Ga5CO2Br2 (R-3m, rhombohedral)
functional: ML-r2SCAN meta-GGA
transverse sound speed: 2.1 km/s

PbFeSbO5 (C2/c)
functional: ML-HSE06, on the structure from r2SCAN+U, of the electrons alone, at long wavelengths
refractive index: 2.1

Ir2Zn9Te (P4/mmm, tetragonal)
functional: ML-r2SCAN meta-GGA
predicted band gap with spin-orbit coupling: 0.0 eV

Rh9InGe2 (P4/mmm, tetragonal)
functional: ML-r2SCAN meta-GGA
colour CIELAB (L*): 86

FeCo2Si4Ru (Amm2)
functional: ML-r2SCAN meta-GGA
mean interband ε2 from 800 to 2500 nm: 18

Y2In3Si (Cmmm)
functional: ML-r2SCAN meta-GGA
lowest plasma frequency: 3.7 eV

Mg6Ni4AgAu (Cmmm, orthorhombic)
functional: ML-r2SCAN meta-GGA
interband ε2 (2 eV): 15

LaGe3N5 (P212121), at 300 K
functional: ML-r2SCAN meta-GGA
lattice thermal conductivity: 4 W/(m K)

Sr10Ge4N3 (Pmc21, orthorhombic)
functional: ML-r2SCAN meta-GGA
elastic constant (C12): 23 GPa

Nd3Al3TlAgSO13 (P-1, triclinic), 300 K
functional: ML-r2SCAN+U
median speed (heat carriers): 2.2 km/s

ScZr3Co4 (Pmmm, orthorhombic)
functional: ML-r2SCAN meta-GGA
least unscreened plasma energy over polarisations: 4.3 eV

Ag3IrCl6 (P21/c, monoclinic)
functional: ML-r2SCAN meta-GGA
gap slope with pressure: 3 meV/GPa